Approximate values from a learned model (not first-principles results).

Pm$\bar{3}$m KMgH$_{3}$ (100) with a Pm$\bar{3}$m MgPd (111) overlayer by ML-r²SCAN+rVV10 with HSE06 band edges (remark: this method failed a lab check) -> Schottky barrier to the conduction band 1.1 eV
a-ZnSiO$_{3}$/1L WSe$_{2}$ by ML-r²SCAN with hybrid band edges (remark: a learned potential made the glass; this method failed a lab check) -> conduction band discontinuity (insulator relative to the semiconductor) 0.8 eV
amorphous Ge$_{0.23}$Si$_{0.16}$Te$_{0.13}$Se$_{0.48}$ by ML-r²SCAN+D3 (remark: a learned potential made the glass) -> E$_{form}$ -0.2 eV/atom
AgSiON [Pmc21], (010) surface by ML-r2SCAN -> surface energy 1.1 J m⁻²
amorphous Ge$_{0.16}$Sb$_{0.31}$Te$_{0.3}$S$_{0.23}$ by ML-r²SCAN with HSE06's shift (remark: a learned potential made the glass; this method failed a lab check) -> predicted Tauc gap 0.7 eV
Ni, dilute limit of Rh doping by ML-r2SCAN -> enthalpy of solution from the pure element 0.2 eV
Sr$_{3}$AlHO$_{4}$(211) surface [I4/mcm, tetragonal] by ML-r2SCAN -> IP 4.0 eV
VRh/CdSe (0001) Schottky junction by ML-r2SCAN -> energy per unit interface area 0.6 J m⁻²
VPd3 on CdS(0001) by ML-r²SCAN with HSE06 band edges (remark: this method failed a lab check) -> Schottky barrier to the conduction band 0.1 eV
amorphous Si66P19B9Al6 oxide by ML-r²SCAN+rVV10 (remark: a learned potential made the glass) -> mass density ρ$_{m}$ 2.2 g/cm3
P63/mmc Ti(0001) on Pmmn Cu3Al(001) by ML-r²SCAN+rVV10 (remark: this method failed a lab check) -> work of separation W$_{sep}$ 4.0 J m⁻²
Mg3CoPd2In3 [P-62m], (20-21) surface by ML-r2SCAN -> work function 4.0 eV
Ba$_{2}$N$_{2}$Te(001) surface [C2/c, monoclinic] by ML-r2SCAN -> IP 2.6 eV
P-3m1 HfS2(0001) on R-3m RbHoSe2(0001) by ML-r²SCAN+rVV10 (remark: this method failed a lab check) -> work of separation W$_{sep}$ 0.4 J m⁻²
Fm$\bar{3}$m Xe (100) with a R$\bar{3}$m LiPb (11$\bar{2}$0) overlayer by ML-r²SCAN+rVV10 with HSE06 band edges (remark: this method failed a lab check) -> Schottky barrier to the conduction band 2.5 eV
Im-3m Nb(100) on Ia-3 Sc2O3(110) by ML-r²SCAN+rVV10 with HSE06 band edges (remark: this method failed a lab check) -> Schottky barrier to the conduction band 1.2 eV
Eu$_{3}$O$_{4}$At [Cmcm, orthorhombic] by ML-HSE06 -> predicted band gap 1.8 eV
NaTlCu$_{2}$F$_{8}$ [I422, tetragonal], at 300 K by ML-r²SCAN+U -> lattice contribution to thermal conductivity in the isotopically pure limit 1.6 W/m·K
ordered ZnTe$_{0.5}$Se$_{0.5}$ [I$\bar{4}$2d, tetragonal], substitutional gold on the zinc site (Au$_{Zn}$) by ML-DD-RSH-CAM (remark: further charges may be stable) -> charge-state transition level (0/−1) referenced to the VBM 1.0 eV
Pt$_{2}$CrMn [I4/mmm, tetragonal] by ML-r2SCAN -> plasma frequency ω$_{p}$ 3.5 eV
W/GaSb (001) Schottky junction by ML-r2SCAN -> energy per unit interface area 1.9 J m⁻²
Ta$_{2}$Se/In$_{2}$AsP (110) Schottky junction by ML-r2SCAN -> energy per unit interface area 0.3 J m⁻²
As$_{2}$Se$_{2}$S$_{7}$(100) surface [Imm2, orthorhombic] by ML-r²SCAN+rVV10 -> IP 5.8 eV
amorphous Si$_{0.8}$Bi$_{0.16}$Ti$_{0.04}$O$_{1.92}$ by ML-r²SCAN with HSE06's shift (remark: a learned potential made the glass; this method failed a lab check) -> predicted Tauc gap 4.8 eV
Li$_{12}$Y$_{2}$Mg$_{6}$ScIn$_{10}$ [R$\bar{3}$, rhombohedral] by ML-r2SCAN -> modulus of elasticity in shear 27 GPa
largely disordered Zr$_{3}$Ca deposited on a-HfO$_{2}$ by ML-r2SCAN (remark: a learned potential made the glass; this method failed a lab check) -> Φ$_{m}$,eff 3.4 eV
amorphous Zn$_{0.43}$Zr$_{0.3}$In$_{0.27}$O$_{1.435}$ by ML-r2SCAN (remark: a learned potential made the glass) -> static dielectric constant 18
Rh$_{2}$Si/GaN (000$\bar{1}$) Schottky junction by ML-r²SCAN with HSE06 band edges (remark: this method failed a lab check) -> Schottky barrier to the conduction band 1.1 eV
amorphous As$_{0.22}$Sb$_{0.14}$Te$_{0.13}$Se$_{0.51}$ by ML-r2SCAN (remark: a learned potential made the glass) -> static dielectric constant 19
Sr9TmBi2O15 [P-1] by ML-r²SCANh -> ΔH$_{f}$ -2.6 eV/atom
interface of In$_{0.8125}$Ga$_{0.1875}$As$_{0.0625}$P$_{0.9375}$ with In$_{0.75}$Ga$_{0.25}$As$_{0.125}$P$_{0.875}$, coherently strained to (001)-oriented In$_{0.375}$Al$_{0.625}$As by ML-HSE06 with spin–orbit coupling (remark: this method failed a lab check) -> CBO (second layer − the first layer) 0.0 eV
Ca$_{6}$Sc$_{6}$In$_{3}$Bi$_{3}$Sb$_{10}$ [P$\bar{4}$m2, tetragonal] by ML-HSE06 -> predicted band gap 0.0 eV